| crystal | theory | remark | static k value |
|---|---|---|---|
| amorphous W37Ge24Se39 | ML-DFT (r2SCAN) | a learned potential made the glass | 16.2 |
| a-B-Si-Zr-O (cation ratio B:Si:Zr = 65:24:11) | ML-DFT (r2SCAN) | a learned potential made the glass | 4.67 |
| amorphous As64Ge12Se24 | ML-DFT (r2SCAN) | a learned potential made the glass | 13.7 |
| amorphous germanium-silicon-selenium (46 at.% Ge, 15 at.% Si and 39 at.% Se) | ML-DFT (r2SCAN) | a learned potential made the glass | 16.1 |
| amorphous Ge84Si16 oxynitride with 50% N | ML-DFT (r2SCAN) | a learned potential made the glass | 9.2 |
| a-Sc-La-Si-O (cation ratio Sc:La:Si = 49:44:7) | ML-DFT (r2SCAN) | a learned potential made the glass | 22.0 |
| a-Ga-Mg-Sn-O (cation ratio Ga:Mg:Sn = 55:34:11) | ML-DFT (r2SCAN) | a learned potential made the glass | 11.5 |
| amorphous Lu-doped ZrO2 (5 cation % Lu) | ML-DFT (r2SCAN) | a learned potential made the glass | 23.8 |